Crystal	Symmetry	System	Theory	Migration energy barrier [eV]
orthorhombic Al2TeSe2	Cmc2_1	Se diffusion via vacancies, ion charge: 1, path: the easiest	ML-HSE06 on a learned potential's paths	1.28
tetragonal Mg23Zn8GeS32	P-42m	Zn_{i} migration, ion charge: 2, path: the easiest	ML-HSE06 on a learned potential's paths	0.84